Approximate values: calculated results with some random noise added.

For a system consisting of Al on Si's site next to F on O's site in ZrSiO4 (I41/amd), the approximate r2SCAN minimum computed energy of the pair at 3.32 Å relative to the pair at its shortest separation (total charge 0) is 0.62 eV.
Question: For diffusion of interstitial H in wurtzite beryllium oxide (singly negative), what is the upper bound on the 3D migration barrier in approximate r2SCAN? Answer: about 1.66 eV.
For Sr on La's site next to a vacancy of La in hexagonal La2O3 (P-3m1), the metastable (-3/-4) transition level above the valence band at the approximate r2SCAN level of theory is about 0.96 eV.
We report the approximate HSE06+SOC electron SBH shift for an amorphous Ti0.50Si0.50 contact on Si (sample 11) with C in place of the Si atom at site 1 in the film (adjacent to 6 Ti and 2 Si) as about 0.10 eV.
The (+2/+1) double donor level above the valence band that approximate r2SCAN assigns to the Ti-vacancy pair (TiHf–VO) in monoclinic hafnia (P21/c) is 2.59 eV.
In the case of a-Ti0.50Si0.50/Si (contact sample 17, dopant: As_Si, plane 3, site 4, NN: 4 Si), the segregation energy E_seg from the bulk from approximate HSE06+SOC is about -0.77 eV.
For the segregation energy from bulk Si of indium substituted for germanium or silicon at the interface of Ge grown on Si(110) (1.59×10¹⁴/cm²), approximate r2SCAN yields -0.4 eV.
When interstitial O (O_i) in alpha-quartz silica is treated with approximate HSE06, the (0/-1) acceptor level below the conduction band is about 3.98 eV.
Within approximate r²SCAN+rVV10 with HSE06 band edges, the valence band discontinuity ΔE_v (positive if higher in ZnPS3) for a bilayer with MoTe2 on top of ZnPS3 (remark: this method failed a lab check: barrier for holes) comes to -1.74 eV.
The predicted separation work for FePt(001) (P4/mmm) deposited on SrNbO3(010) (Pnma), using approximate r²SCAN+rVV10, is 3.66 J/m^2.
For a system consisting of N in place of Ge or Si at the interface of Si0.75Ge0.25 on Si(110) (1.19×10¹⁴ per cm²) (remark: another sort of site lies lower; the alloy is an ordered stand-in), the approximate r2SCAN interstitial energy in the silicon interior with respect to the main interface site is -0.08 eV.
What does approximate r²SCAN+rVV10 give for the separation work of La2SiO5(010) (P21/c) deposited on MoS2(0001) (R3m)? 0.3 J/m^2.
